Machine-learning estimates, not calculations

bixbyite Y2O3, La on the Y sublattice with Al on the Y sublattice as its nearest neighbour / estimated HSE06 (remark: shallow levels aren't counted) / transition level above valence band (+1/0): 0.89 eV
zinc-blende GaAs (space group F-43m), nearest-neighbour pair of the Mo-on-Ga substitution and one S atom in place of a host As atom / estimated HSE06 / neutral complex dissociation energy: 0.98 eV
cubic Sc2O3, Li on Sc's site next to interstitial Li / ML-estimated HSE06 / binding energy (Fermi level at mid-gap): 1.27 eV
α-quartz SiO2 (space group P3221), interstitial Na beside Sb replacing a Si atom / ML-estimated HSE06 / energy released by the reaction Sb_Si(-1) + Na_i(-1) → Sb_Si–Na_i(-2): 1.06 eV
m-HfO2, Mn occupying one Hf site adjacent to Co at an interstitial site / ML-estimated HSE06 (remark: shallow levels aren't counted) / thermodynamic 0/-1 level above the valence band: 3.34 eV
3C-SiC, one Ge atom in place of a host Si atom adjacent to a vacancy left by a missing Si atom / ML-estimated HSE06 / pair binding energy (Ge_Si(0) + v_Si(+1) → Ge_Si–v_Si(+1)): -0.03 eV
m-ZrO2, Ba on Zr's site next to Hf on Zr's site / surrogate HSE06 / fixed-charge binding energy (q = -2): 0.03 eV
bixbyite In2O3, C_In substitutional defect in the first coordination shell of one Mo atom in place of a host In atom / surrogate HSE06 / equilibrium binding energy at the host's own trapped hole's level: -0.1 eV
silicon, single Ni interstitial paired with one S atom in place of a host Si atom at nearest-neighbour distance / estimated HSE06 (remark: shallow levels aren't counted) / location of ε(+2/+1) above the valence band edge: 0.39 eV
GaN (space group P63mc), zirconium migration by the interstitial mechanism, wurtzite, charge 0 / estimated r2SCAN / migration barrier: 1.66 eV
ZrSiO4 (space group I41/amd), 1NN complex of Mg substituting for Zr with substitutional Hf on the Zr site / surrogate HSE06 / binding energy (positive if they attract) (Fermi level at the valence band's top): 0 eV
α-Al2O3 (space group R-3c), 1NN complex of Ta occupying one Al site with an interstitial H atom / ML-HSE06 / binding energy (positive if they attract) (between neutral defects): 3.27 eV
hexagonal La2O3, Nb occupying one La site adjacent to F occupying one O site / ML-estimated HSE06 (remark: shallow levels aren't counted) / transition level below conduction band (-2/-3): 0.19 eV
β-Ga2O3, La on Ga's site next to Se on O's site / ML-HSE06 / binding energy at E_F = the host's own trapped hole's level: 0.22 eV
CaF2, interstitial Cr [+2], fluorite-type / estimated r2SCAN / migration enthalpy: 1.98 eV
TiO2 (space group P42/mnm), Hf migration by the interstitial mechanism, rutile, charge +2 / surrogate r2SCAN / long-range migration barrier: 1.76 eV
HfZrO4 (space group Pc), one Ca atom in place of a host Hf atom and substitutional Ca on the Hf site on neighbouring sites, an ordered alloy / ML-estimated HSE06 (remark: shallow levels aren't counted) / E(+1/0) − E_VBM: 0.49 eV
rutile GeO2, one Ga atom in place of a host Ge atom as a nearest neighbour of P occupying one O site / ML-predicted HSE06 (remark: shallow levels aren't counted) / -1/-2 ionization level above the VBM: 2.74 eV
cubic BN, Re on B's site next to interstitial Fe / ML-HSE06 / Fermi-level-dependent binding energy at mid-gap: 0.28 eV
2H-AlN, As on N's site next to a vacancy of N / ML-estimated HSE06 / pair binding energy (As_N(0) + v_N(-1) → As_N–v_N(-1)): 1.26 eV
bulk 2H-MoS2, Nb_Mo substitution paired with a vacant sulfur site / ML-estimated HSE06 / binding energy for Nb_Mo(-1) + v_S(-1) → Nb_Mo–v_S(-2): -0.51 eV
wurtzite ZnO (space group P63mc), nearest-neighbour pair of Se occupying one O site and a single O vacancy / ML-HSE06 / binding energy (positive if they attract) (between neutral defects): 0.29 eV
bulk 2H-WSe2, Ga on W's site next to Zr on W's site / ML-HSE06 / binding energy (Fermi level at mid-gap): -0.15 eV
zinc-blende InP, S on P's site next to interstitial Cu / ML-HSE06 / complex binding energy with E_F at mid-gap: -0.37 eV